Compound	Theory	Rigid work of separation [J/m2]
single-layer GeS/CoSi2 (111) interface	ML-r²SCAN+rVV10	1.18
single-layer GeS/graphite interface	ML-r²SCAN+rVV10	0.33
single-layer WSSe (S side down)/Ni (111) interface	ML-r²SCAN+rVV10	1.26
monolayer InSe on TaN(110)	ML-r²SCAN+rVV10	4.00
monolayer SnS2 on HfTe2	ML-r²SCAN+rVV10	0.21
single-layer SnO/Rh (110) interface	ML-r²SCAN+rVV10	2.83
monolayer MoSSe (Se side down) on ZrSiTe	ML-r²SCAN+rVV10	0.29
single-layer MoSi2N4/NbC (100) interface	ML-r²SCAN+rVV10	0.46
single-layer α-In2Se3 (tetrahedral In down)/Cu (110) interface	ML-r²SCAN+rVV10	0.92
single-layer MoTe2/In (101) interface	ML-r²SCAN+rVV10	0.45
single-layer SnSe/Zr (0001) interface	ML-r²SCAN+rVV10	4.22
single-layer α-In2Se3 (octahedral In down)/Cu (100) interface	ML-r²SCAN+rVV10	1.58
single-layer GeS/Bi (01-12) interface	ML-r²SCAN+rVV10	0.41
single-layer WSSe (Se side down)/V (110) interface	ML-r²SCAN+rVV10	1.49
single-layer GeSe/PdTe2 interface	ML-r²SCAN+rVV10	0.39
single-layer GaSe/Ca2N interface	ML-r²SCAN+rVV10	1.47
monolayer WSSe (Se side down) on Cu3Au(111)	ML-r²SCAN+rVV10	0.65
single-layer SnS2/Ni (100) interface	ML-r²SCAN+rVV10	5.74
single-layer SnSe/Ni (100) interface	ML-r²SCAN+rVV10	2.90
single-layer PdS2/NiSi2 (110) interface	ML-r²SCAN+rVV10	0.71
single-layer BiOBr/In (101) interface	ML-r²SCAN+rVV10	0.31
single-layer BiOI/Ti (10-10) interface	ML-r²SCAN+rVV10	1.42
single-layer ZrSe2/Ga (010) interface	ML-r²SCAN+rVV10	0.77
single-layer MoSSe (Se side down)/Ta2Se interface	ML-r²SCAN+rVV10	0.34